Estimates, from a fitted model

For each compound: ML-estimated band gap [electron volts]; ML-estimated total thermal conductivity [W/(m K)]; ML-estimated Debye temperature [K]; ML-estimated formation enthalpy [eV/atom]
Ca0.8Sr0.2S 4.25 7.2 400 -2.5
Cs2YbF4 3.01 1.0 200 -3.4
Ba2YGaTe4.5O0.5 [Cmc2_1] 1.22 0.70 180 -1.6
Lu3BO6 5.84 4.2 400 -3.6
SrSbBrO2 3.44 1.3 230 -2.2
Fe2GeS4 1.01 2.1 340 -0.52
PbS0.2Se0.8 0.24 1.4 170 -0.49
Er2SiTeO4 2.74 2.4 340 -3.2
B1.8Fe0.2O3 3.64 8 680 -2.6
CsGa0.05In0.95Te2 1.97 0.61 120 -0.8
CdS0.9O0.1 [F-43m] 2.22 5.3 210 -0.79
Cd3InS4Br [P6_3mc] 2.54 1.4 200 -0.8
Cs6Se2PdI18 1.02 0.37 98 -0.8
Li0.8Na0.2TiAsO5 3.45 2.9 520 -2.4
InSnSbSe 0.27 2.0 170 -0.30
Sn2SO7 4.25 4.9 360 -1.7